Properties predicted by machine learning for materials that may not exist:

SnV2O7 in P-4, (001) surface by ML-DFT-r2SCAN -> γ$_{surf}$ 0.51 J m⁻²
Na$_6$BaTe$_4$(21$\bar{3}$1) surface in P6$_3$mc, #186 by ML-r2SCAN+rVV10 -> γ$_{surf}$ 0.40 J m⁻²
KTmSiSe$_4$(101) surface in I$\bar{4}$, #82 by ML-r2SCAN+rVV10 -> γ$_{surf}$ 0.40 J m⁻²
Dy$_6$Sb$_3$Sn$_7$(21$\bar{3}$0) surface in P$\bar{6}$, #174 by ML-DFT-r2SCAN -> γ$_{surf}$ 0.82 J m⁻²